Compound  Method  Remark  Result
MgO(100)/ZnGa2Te4(100) stack  ML-r2SCAN+rVV10 with HSE06 band edges  -  valence band offset (MgO relative to ZnGa2Te4) -0.6 eV
I-42d CuGaSe2(110) on P21/c SrNb2O6(010)  ML-r2SCAN+rVV10 with HSE06 band edges  -  valence band offset (CuGaSe2 relative to SrNb2O6) 3.2 eV
RbSmO2(0001)/perovskite CaSnO3(001) stack  ML-r2SCAN+rVV10 with HSE06 band edges  4f levels left out  valence band offset (RbSmO2 relative to CaSnO3) 3.4 eV
LiF(100)/tetragonal ZrO2(001) stack  ML-r2SCAN+rVV10 with HSE06 band edges  -  valence band offset (LiF relative to ZrO2) -1.7 eV
Sb2TeSe2(0001)/TlInSe2(100) stack  ML-r2SCAN+rVV10 with HSE06 band edges  -  valence band offset (Sb2TeSe2 relative to TlInSe2) 0.6 eV
P-3m1 MgAl2C2(0001) on R-3m SrZrN2(10-14)  ML-r2SCAN+rVV10 with HSE06 band edges  -  valence band offset (MgAl2C2 relative to SrZrN2) 0.9 eV
CaI2(0001)/ferroelectric orthorhombic HfO2(110) stack  ML-r2SCAN+rVV10 with HSE06 band edges  -  valence band offset (CaI2 relative to HfO2) 0.0 eV
AlF3(01-12)/SrIn2P2(0001) stack  ML-r2SCAN+rVV10 with HSE06 band edges  -  valence band offset (AlF3 relative to SrIn2P2) -7.2 eV
MgF2(100)/ZnO(10-10) stack  ML-r2SCAN+rVV10 with HSE06 band edges  -  valence band offset (MgF2 relative to ZnO) -3.7 eV
CdGeAs2(100)/PbSe(111) stack  ML-r2SCAN+rVV10 with HSE06 band edges  -  valence band offset (CdGeAs2 relative to PbSe) -0.1 eV
R-3m RbTmO2(10-14) on P2/c ScTaO4(110)  ML-r2SCAN+rVV10 with HSE06 band edges  4f levels left out  valence band offset (RbTmO2 relative to ScTaO4) 1.0 eV
AgSbF6(110)/cubic HfO2(110) stack  ML-r2SCAN+rVV10 with HSE06 band edges  -  valence band offset (AgSbF6 relative to HfO2) -0.3 eV
Fm-3m CaF2(110) on Pnma Sb2Se3(100)  ML-r2SCAN+rVV10 with HSE06 band edges  -  valence band offset (CaF2 relative to Sb2Se3) -3.8 eV
Ibam SiS2(010) on P-3m1 BaMg2P2(10-11)  ML-r2SCAN+rVV10 with HSE06 band edges  -  valence band offset (SiS2 relative to BaMg2P2) -3.0 eV
GeSe(100)/rhombohedral MoS2(0001) stack  ML-r2SCAN+rVV10 with HSE06 band edges  -  valence band offset (GeSe relative to MoS2) 0.6 eV
Zr2N2S(0001)/rhombohedral InSe(0001) stack, lattice match 2  ML-r2SCAN+rVV10 with HSE06 band edges  -  valence band offset (Zr2N2S relative to InSe) 0.1 eV